Machine-learning estimates, not calculations

formula	symmetry	system	theory	result
wurtzite ZnO	-	In occupying one Zn site and the Cl-on-O substitution on neighbouring sites	ML-HSE06	neutral complex dissociation energy -0.79 eV
monoclinic ZrO2	-	nearest-neighbor pair of calcium at a zirconium site and beryllium substituting for zirconium	ML-estimated HSE06	binding energy of the pair in charge state -4 -0.33 eV
cubic Sc2O3	Ia-3	interstitial H next to the As-on-Sc substitution	ML-HSE06	binding energy (positive if they attract) (As_Sc(0) + H_i(+1) → As_Sc–H_i(+1)) 0.71 eV
Hf0.5Zr0.5O2 in hafnia's polar orthorhombic form, with Hf and Zr in alternate (001) planes	-	substitutional Y on the Hf site next to one Ti atom in place of a host Zr atom	ML-HSE06	complex binding energy, Ti_Zr(-2) + Y_Hf(-1) → Ti_Zr–Y_Hf(-3) -0.26 eV
wurtzite GaN	-	Cl at a N site next to Si on the N site	ML-predicted HSE06	binding energy (positive if they attract) (between neutral defects) 2.4 eV
diamond	-	In on C's site next to interstitial C	surrogate HSE06	equilibrium binding energy at the valence band's top 4.07 eV
β-Si3N4	-	substitutional As on the N site with a single O interstitial as its nearest neighbour	ML-estimated HSE06	binding energy with the Fermi level at the conduction band's bottom 0.42 eV
4H-SiC	-	Sc in place of one Si atom paired with interstitial Be	ML-HSE06	binding energy (positive if they attract) (Sc_Si(-1) + Be_i(+2) → Sc_Si–Be_i(+1)) 1.96 eV
hafnon, HfSiO4	-	La substituting for Si and Sc occupying one Hf site side by side	ML-estimated HSE06	neutral complex dissociation energy 1.38 eV
rhombohedral perovskite LaAlO3	-	Ca_Al-K_La complex	ML-predicted HSE06	binding energy (positive if they attract) (Fermi level at the valence band's top) 0.47 eV
α-BeO	-	chlorine atom occupying an oxygen site paired with a hydrogen interstitial	ML-predicted HSE06	neutral binding energy 5.54 eV
sapphire (Al2O3)	-	one Sc atom in place of a host Al atom adjacent to Y substituting for Al	estimated HSE06	defect-pair binding energy for Sc_Al(-2) + Y_Al(0) → Sc_Al–Y_Al(-2) 0.82 eV